Estimates, from a fitted model

# ML-estimated band-gap energy [eV]
FeH6O2SeF3 | 3.05
SrLi4(SbO3)2 | 3.69
Ba0.3Sr0.7F2 | 10.44
Sm2Se4O11 | 4.45
MnFe2PbS5 | 0.80
ZnS0.94Se0.06 | 3.47
Ag8Ge0.75Sn0.25S6 | 1.25
In0.7AgGa0.3S2 | 2.10
BaF1.6Cl0.4 | 8.60
WS0.1Se1.9 | 1.63
MgHg2S3 | 2.01
RbAuCl3 | 1.70
HfCoSe3 | 0.55
Tl2In1.96Sb0.04SeS3 | 2.30
WS0.2O0.8Se | 1.47
Hf3ScN5 | 1.64
Eu0.3Ba0.7H2 [Pnma, No. 62] | 1.86
Pb0.81Cd0.19I2 | 2.52
Sr0.96La0.04TiO3 | 3.22
TaAgTe2O7 | 3.41
Be4CdTe4S | 2.62
Na2CuO4 | 1.79
B6LiSn | 1.85
La3GaCuS7 | 2.46
Cu2GeS2.35Se0.65 | 1.54
CsGaO3 | 4.18
Sr3BTi2ClO8 | 3.31
Ba2PrTaO6 | 4.28
TaNi3F11 | 4.92
Rb0.15Cs0.85PbI3 | 1.86
RbH2Cl3O9 | 7.87
Na2In2GeTe6 | 1.46